Surrogate-model predictions

With estimated HSE06, we obtain for the F$_{\mathrm{O}}$-Sn$_{\mathrm{Al}}$ complex in θ-aluminium oxide (space group C2/m, #12) (remark: shallow levels aren't counted) a (2+/0) CTL above the VBM of 3.87 eV. With ML-predicted HSE06, we obtain for Br on C's site next to La on C's site in 4H-SiC (space group P63mc) (remark: shallow levels aren't counted) a (0/1-) CTL above the VBM of 2.99 eV. Calculations on the Al$_{\mathrm{Ga}}$-As$_{\mathrm{In}}$ complex in indium gallium zinc oxide (space group P2/m, #10) (ordered arrangement of the alloy atoms) with surrogate HSE06 (remark: shallow levels aren't counted) yield a (2+/0) CTL above the VBM of 2.49 eV. With surrogate HSE06, we obtain for Mg on In's site next to Mn on In's site in CuAu-I ordered InGaAs2 (space group P-4m2) (an ordered alloy) (remark: shallow levels aren't counted) a (1-/2-) CTL above the VBM of 0.46 eV. With estimated HSE06, we obtain for the Sr$_{\mathrm{Zr}}$-Ni$_{\mathrm{i}}$ complex in monoclinic zirconium oxide (space group P2$_{1}$/c, #14) (remark: shallow levels aren't counted) a (0/1-) CTL above the VBM of 2.66 eV. With estimated HSE06, we obtain for F on O's site next to interstitial Cr in Si2N2O (space group Cmc21) (remark: shallow levels aren't counted) a (3+/2+) CTL above the VBM of 0.33 eV. Calculations on the Sc$_{\mathrm{Zr}}$-H$_{\mathrm{i}}$ complex in ordered Hf$_{0.5}$Zr$_{0.5}$O$_{2}$ (space group Pc, #7) (ordered arrangement of the alloy atoms) with ML-predicted HSE06 (remark: shallow levels aren't counted) yield a (1+/0) CTL above the VBM of 0.53 eV. With estimated HSE06, we obtain for the C$_{\mathrm{Si}}$-Te$_{\mathrm{O}}$ complex in low quartz (silicon(IV) oxide) (remark: shallow levels aren't counted) a (2+/1+) CTL above the VBM of 1.48 eV. With ML-predicted HSE06, we obtain for In on Hf's site next to a vacancy of Hf in monoclinic HfO2 (space group P21/c) (remark: shallow levels aren't counted) a (0/1-) CTL above the VBM of 1.14 eV. Calculations on C on N's site next to Ga on Si's site in β-Si3N4 (space group P63/m) with ML-HSE06 (remark: shallow levels aren't counted) yield a (2+/1+) CTL above the VBM of 0.01 eV. With surrogate HSE06, we obtain for the Li$_{\mathrm{Zn}}$-Sb$_{\mathrm{Zn}}$ complex in wurtzite zinc monoxide (space group P6$_{3}$mc, #186) (remark: shallow levels aren't counted) a (2+/1+) CTL above the VBM of 1.98 eV. Calculations on the As$_{\mathrm{O}}$-Mo$_{\mathrm{In}}$ complex in bixbyite indium sesquioxide (space group Ia$\bar{3}$, #206) with ML-estimated HSE06 (remark: shallow levels aren't counted) yield a (4+/2+) CTL above the VBM of 0.69 eV. With ML-estimated HSE06, we obtain for the Ga$_{\mathrm{Ge}}$-Ni$_{\mathrm{Ge}}$ complex in argutite (germanium oxide) (remark: shallow levels aren't counted) a (0/1-) CTL above the VBM of 0.7 eV. Calculations on Ca on Al's site next to Zn on Al's site in zinc-blende AlAs (space group F-43m) with ML-estimated HSE06 (remark: shallow levels aren't counted) yield a (0/1-) CTL above the VBM of 0.33 eV. Calculations on the Hf$_{\mathrm{Ga}}$-Be$_{\mathrm{i}}$ complex in wurtzite gallium mononitride (space group P6$_{3}$mc, #186) with surrogate HSE06 (remark: shallow levels aren't counted) yield a (3+/1+) CTL above the VBM of 2.84 eV. Calculations on the As$_{\mathrm{N}}$-Zn$_{\mathrm{Al}}$ complex in wurtzite aluminium nitride with ML-HSE06 (remark: shallow levels aren't counted) yield a (3+/2+) CTL above the VBM of 0.55 eV.